Machine-learning estimates, not calculations

crystal, method, remark, ideal work of separation [J/m2]
film of cubic tantalum nitride (100) on tetragonal tantalum arsenide (103), ML-r²SCAN+rVV10, -, 2.08
Pm-3m TbHg(100) on C2/m As2Te3(100), ML-r²SCAN+rVV10, this method failed a lab check: work of separation, 2.79
film of trigonal V6C5 (0001) on tetragonal FeNi (101), ML-r²SCAN+rVV10, -, 5.03
film of monoclinic Ni3Sn4 (100) on cubic strontium sulfide (100), ML-r²SCAN+rVV10, this method failed a lab check: work of separation, 1.26
film of α-Ti2Se (100) on cubic iron rhodium (110), ML-r²SCAN+rVV10, -, 3.18
film of hexagonal BaAg5 (10-10) on hexagonal InGaO3 (0001), ML-r²SCAN+rVV10, this method failed a lab check: work of separation, 1.71
film of tetragonal magnesium hydride (100) on rhombohedral KTbS2 (10-14), ML-r²SCAN+rVV10, -, 0.51
film of fcc gold (100) on CaCu5-type ThIr5 (11-21), ML-r²SCAN+rVV10, -, 3.15
C2/m NbTe2(10-1) on Fm-3m ThN(100), ML-r²SCAN+rVV10, -, 1.21
film of monoclinic gallium oxide (100) on rhombohedral cuprous ferrite (01-12), ML-r²SCAN+rVV10, -, 1.76
film of orthorhombic Pd2B (110) on AlB2-type yttrium disilicide (11-20), ML-r²SCAN+rVV10, -, 2.45
film of tetragonal zirconium trialuminide (001) on tetragonal CuMnAs (001), ML-r²SCAN+rVV10, -, 3.11